Values estimated by a neural network for possibly hypothetical materials (not simulated directly).

With ML-DFT (r2SCAN), we obtain for SrPdAgZr (No. 160) an enthalpy of formation of -0.34 eV per atom.